Output of a DFT surrogate for materials that may not exist

| Formula | Space group | Case | Theory | Remark | Result |
|---|---|---|---|---|---|
| LaGa3O6 | Cmc21 | F on O's site | ML-DD-RSH-CAM | further charges may be stable | E(−1/0) - E$_{VBM}$ 5.8 eV |
| Sn0.21875Ge0.78125/Si0.59375Ge0.40625 on Si(110) | - | - | ML-HSE06+SOC | this method failed a lab check | conduction band offset ΔE$_{c}$ (positive if lower in Sn$_{0.21875}$Ge$_{0.78125}$) 0.2 eV |
| amorphous B61W24P15 oxide | - | - | ML-r2SCAN | a learned potential made the glass | total dielectric constant (electronic + ionic) 5.7 |
| LiTaRhIn | F-43m | - | ML-HSE06 | - | estimated band gap 1.2 eV |
| AuScSb | P4/nmm | - | ML-r2SCAN | - | room-temperature resistivity 39 micro-ohm cm |
| RhGaSn$_{2}$(10$\bar{1}$0) slab | P$\bar{3}$m1, #164 | - | ML-RPBE | - | sulfur adsorption energy calculated with the RPBE functional -0.3 eV |
| Ir5AgIn2B2 | P4/mbm | neutral Ag vacancy, Ag-rich | ML-r2SCAN | - | energy of formation 0.5 eV |
| NaCaGeO3(OH) | P21 | H vacancy | ML-r2SCAN with HSE06 band edges | further charges may be stable | E(0/+1) - E$_{VBM}$ 1.2 eV |
| FeCo$_{2}$NiPd$_{2}$ | Cmmm, #65 | v$_{\mathrm{Fe}}^{0}$ defect, Fe-rich | ML-r2SCAN | - | energy of formation 1.8 eV |
| P4$_{1}$2$_{1}$2 Ti$_{5}$Si$_{4}$(001) on an I4/mcm KN$_{3}$(112) substrate | - | - | ML-r2SCAN+rVV10 with HSE06 band edges | this method failed a lab check | Φ$_{Bn}$ 2.0 eV |
| Sc$_{5}$Si$_{3}$ deposited on Si(110), with interfacial C | - | - | ML-r2SCAN with HSE06 band edges | this method failed a lab check | Φ$_{Bn}$ 0.3 eV |
| Rb$_{2}$CaCd$_{2}$S$_{4}$ | C2/m, #12 | Ca$_{\mathrm{Rb}}$ defect | ML-r2SCAN+rVV10 with HSE06 band edges | further charges may be stable | E(−1/0) - E$_{VBM}$ 2.8 eV |
| Ag8Mn | I4/mmm | - | ML-r2SCAN | - | shear modulus 30 GPa |
| CuAl$_{3}$O$_{5}$(010) slab | Cm, #8 | - | ML-r2SCAN+rVV10 | - | E$_{surf}$ 1.9 J/m² |
| PdSnTe(001) slab | Pbca, #61 | - | ML-RPBE | - | sulfur adsorption energy calculated with the RPBE functional 0.4 eV |
| La3ZnN | Pm-3m | - | ML-HSE06 | - | estimated band gap 0.0 eV |